Within ML-r²SCAN, Fe6MoV [I4/mmm] is found to have a free-carrier plasma frequency of 4.10 eV.

a-Hf₀.₆Al₀.₃Ti₀.₁O₁.₈₅ was studied in ML-r2SCAN with HSE06's shift (remark: a learned potential made the glass; this method failed a lab check), where its estimated Tauc-plot optical bandgap equals 4.34 eV.

CuPd(110) bonded to orthorhombic perovskite-structured CaZrO₃(001) was studied in ML-r2SCAN+rVV10 (remark: this method failed a lab check), where its separation work equals 1.31 J/m2.

Within ML-r²SCAN, Hf5Ga3 on CdS(0001) is found to have a γ_int of -0.93 J/m2.

CaTiO3 [R3c] was studied in ML-r²SCAN (remark: without LO-TO splitting), where its highest phonon wavenumber at q = 0 (without LO–TO splitting) equals 816 cm^-1.

C₁₇H₁₁ClPd₆ [Cc, no. 9] was studied in ML-r2SCAN+rVV10, where its hole effective mass m_p* equals 5.5 m0.

Within ML-r²SCAN, Hf3Ag2Ge2PtW2 [P-3] is found to have a modulus of rigidity (G) of 68 GPa.

N₁₀H₁₂Br₄O [P2₁, no. 4] was studied in ML-r2SCAN+rVV10, where its estimated energy gap equals 3.14 eV.

Within ML-HSE06 with spin–orbit coupling, the Al₀.₁₈₇₅Ga₀.₈₁₂₅P–In₀.₅Al₀.₃₁₂₅Ga₀.₁₈₇₅P heterointerface grown on GaAs(001) (remark: this method failed a lab check) is found to have a valence-band offset (first layer minus the second layer) of 0.26 eV.

Cs₂Ge₅Se₆S₂ [Pmn2₁, no. 31] (temperature: 300) was studied in ML-r2SCAN+rVV10, where its directionally averaged lattice thermal conductivity κ_l at 300 K for a monoisotopic composition (Peierls–Boltzmann equation, r2SCAN) equals 0.48 W m⁻¹ K⁻¹.

Os(0001) bonded to SiO₂(001) (α-cristobalite type) was studied in ML-r2SCAN+rVV10 with HSE06 band edges, where its Schottky barrier Φ_n equals 3.68 eV.

HgB₅O₉F₅ [Cmc2₁, no. 36] was studied in ML-r²SCAN, where its static dielectric constant equals 4.74.